Approximate values from a learned model for possibly hypothetical materials

With ML-r2SCAN, we obtain for strontium bismuth oxide (SrBiO3) in R-3, No. 148 a cohesion energy calculated with SO coupling of 4.23 eV per atom.
With ML-r2SCAN, we obtain for lanthanum iridium palladium silicide (La2IrPd3Si4) in P-4m2, No. 115 a cohesion energy calculated with SO coupling of 5.45 eV per atom.
With ML-r2SCAN, we obtain for tin hafnium oxide (Sn2HfO4) in Pnma, No. 62 a cohesion energy calculated with SO coupling of 5.63 eV per atom.
Calculations on Zr3Pd2ZnAl3 intermetallic in P-62m, No. 189 with ML-r2SCAN yield a cohesion energy calculated with SO coupling of 4.78 eV per atom.
Calculations on Ta7BeAgSn8Sb7 in P1 with ML-r2SCAN yield a cohesion energy calculated with SO coupling of 4.27 eV per atom.
With ML-r²SCAN+rVV10, we obtain for Te2BrN in C2/m, No. 12 a cohesion energy calculated with SO coupling of 2.51 eV per atom.
With ML-r2SCAN, we obtain for platinum aluminum germanide (PtAl6Ge2) in I222, No. 23 a cohesion energy calculated with SO coupling of 4.09 eV per atom.
Calculations on La14ZnCo intermetallic in Amm2, No. 38 with ML-r2SCAN yield a cohesion energy calculated with SO coupling of 3.74 eV per atom.
With ML-r2SCAN, we obtain for PtAuCl6 in P-1 a cohesion energy calculated with SO coupling of 2.54 eV per atom.
With ML-r2SCAN, we obtain for NaHfZr3Pb in P3m1 a cohesion energy calculated with SO coupling of 4.42 eV per atom.
With ML-r2SCAN, we obtain for FeCo8Ir3Pd3Pt in C2, No. 5 a cohesion energy calculated with SO coupling of 4.90 eV per atom.
With ML-r2SCAN, we obtain for TlPtTeO6 in P-31c a cohesion energy calculated with SO coupling of 3.63 eV per atom.
With ML-r2SCAN, we obtain for RhIr2Al3 intermetallic in P4/mmm, No. 123 a cohesion energy calculated with SO coupling of 5.88 eV per atom.
With ML-r2SCAN, we obtain for Pd4AlBi5 in C2/m a cohesion energy calculated with SO coupling of 3.13 eV per atom.
Calculations on Ti6Bi3As2Te in C2/m, No. 12 with ML-r2SCAN yield a cohesion energy calculated with SO coupling of 4.02 eV per atom.
With ML-r2SCAN, we obtain for Ni2TaAl intermetallic in P6_3/mmc, No. 194 a cohesion energy calculated with SO coupling of 5.57 eV per atom.